Machine-learning estimates, not calculations

With ML-estimated r2SCAN+rVV10, we obtain for Fm-3m ScS(100) on I4/mcm CuAl2(211) a W_sep of 1.35 J m⁻².
Calculations on Fm-3m Au(111) on F-43m BAs(111)B with ML-estimated r2SCAN+rVV10 (remark: this method failed a lab check: work of separation) yield a W_sep of 2.08 J m⁻².
With ML-estimated r2SCAN+rVV10, we obtain for Zn(0001)/SrO(001) (remark: this method failed a lab check: a work of adhesion's change between two substrates) a W_sep of 0.79 J m⁻².
Calculations on cubic AlAs(110) on a cubic CrN(100) substrate with ML-estimated r2SCAN+rVV10 yield a W_sep of 1.03 J m⁻².
With ML-estimated r2SCAN+rVV10, we obtain for hexagonal Be(0001) on an orthorhombic YSi(010) substrate a W_sep of 2.25 J m⁻².
Calculations on tetragonal MnO2(110) on a monoclinic Ga2O3(100) substrate with ML-estimated r2SCAN+rVV10 yield a W_sep of 0.89 J m⁻².
Calculations on hexagonal Ti2InN(0001) on a wurtz-stannite Cu2HgSiS4(010) substrate with ML-estimated r2SCAN+rVV10 (remark: this method failed a lab check: work of separation) yield a W_sep of 3.18 J m⁻².
Calculations on P63/mmc AlTi4N3(0001) on R-3m PtCoO2(0001) with ML-estimated r2SCAN+rVV10 yield a W_sep of 7.89 J m⁻².
Calculations on Fm-3m Co2MnSi(111) on Fd-3m Ge(111) with ML-estimated r2SCAN+rVV10 (remark: this method failed a lab check: work of separation) yield a W_sep of 3.56 J m⁻².
Calculations on tetragonal Hf3Si2(111) on an orthorhombic CaTi2O4(010) substrate with ML-estimated r2SCAN+rVV10 yield a W_sep of 2.52 J m⁻².
Calculations on Fm-3m ThN(111) on R-3 YI3(0001) with ML-estimated r2SCAN+rVV10 (remark: this method failed a lab check: work of separation) yield a W_sep of 0.53 J m⁻².
Calculations on hexagonal Ti(10-10) on a trigonal HfS2(0001) substrate with ML-estimated r2SCAN+rVV10 (remark: this method failed a lab check: work of separation) yield a W_sep of 2.36 J m⁻².
Calculations on cubic ScPtSb(100) on a cubic SiC2N4(100) substrate with ML-estimated r2SCAN+rVV10 yield a W_sep of 1.81 J m⁻².
Calculations on marcasite-type OsSb2(010) on a cubic C(111) substrate with ML-estimated r2SCAN+rVV10 yield a W_sep of 3.3 J m⁻².
With ML-estimated r2SCAN+rVV10, we obtain for fcc Al(110) on a tetragonal LaCuOSe(101) substrate (remark: this method failed a lab check: work of separation) a W_sep of 1.3 J m⁻².
With ML-estimated r2SCAN+rVV10, we obtain for I41md NbP(101) on R-3m CuInO2(11-20) (remark: this method failed a lab check: work of separation) a W_sep of 2.12 J m⁻².
With ML-estimated r2SCAN+rVV10, we obtain for orthorhombic BaMgF4(010) on a tetragonal Cu2S(101) substrate a W_sep of 0.37 J m⁻².
With ML-estimated r2SCAN+rVV10, we obtain for β-PbF2(111) on an orthorhombic Sr2PdO3(001) substrate a W_sep of 0.7 J m⁻².
Calculations on P6/mmm SrPd5(10-10) on P-62m TaN(10-10) with ML-estimated r2SCAN+rVV10 yield a W_sep of 4.25 J m⁻².
With ML-estimated r2SCAN+rVV10, we obtain for hexagonal Mo2GaC(0001) on a trigonal SnSe2(0001) substrate (remark: this method failed a lab check: work of separation) a W_sep of 3.48 J m⁻².
Calculations on tetragonal CoGa3(111) on a tetragonal Cs2HgO2(101) substrate with ML-estimated r2SCAN+rVV10 (remark: this method failed a lab check: work of separation) yield a W_sep of 1.02 J m⁻².
With ML-estimated r2SCAN+rVV10, we obtain for monoclinic Lu2SiO5(10-1) on a cubic ScNiBi(110) substrate a W_sep of 1.03 J m⁻².
With ML-estimated r2SCAN+rVV10, we obtain for fcc Pd(100) on an orthorhombic NiGe(001) substrate a W_sep of 3.6 J m⁻².
Calculations on cubic Ca(100) on a tetragonal LaCuOS(001) substrate with ML-estimated r2SCAN+rVV10 (remark: this method failed a lab check: work of separation) yield a W_sep of 2.63 J m⁻².